Surrogate-model predictions

Crystal & Method & Remark & Work of separation [J/m²] \\
\hline
cubic LaSn$_{3}$ (110) on top of orthorhombic AuSn$_{4}$ (010) & ML-estimated r²SCAN+rVV10 & - & 1.14 \\
P-6m2 TaN(10-10) on F-43m TaRuSb(100) & ML-estimated r²SCAN+rVV10 & this method failed a lab check: work of separation & 1.66 \\
orthorhombic Pd$_{7}$Se$_{4}$ (010) on top of tetragonal Nb$_{3}$Si (100) & ML-estimated r²SCAN+rVV10 & - & 4.05 \\
hexagonal Nd (0001) on top of orthorhombic RuAs$_{2}$ (001) & ML-estimated r²SCAN+rVV10 & this method failed a lab check: work of separation & 3.27 \\
tetragonal InGaSb$_{2}$ (100) [zincblende (110)] on top of rhombohedral RbYS$_{2}$ (10-14) & ML-estimated r²SCAN+rVV10 & - & 0.41 \\
orthorhombic Y$_{4}$C$_{5}$ (110) on top of cubic Xe (111) & ML-estimated r²SCAN+rVV10 & this method failed a lab check: work of separation & 0.23 \\
cubic CoAl (110) on top of tetragonal SnO$_{2}$ (100) & ML-estimated r²SCAN+rVV10 & this method failed a lab check: work of separation & 2.55 \\
cubic SrHg (111) on top of hexagonal Tm (0001) & ML-estimated r²SCAN+rVV10 & - & 1.9 \\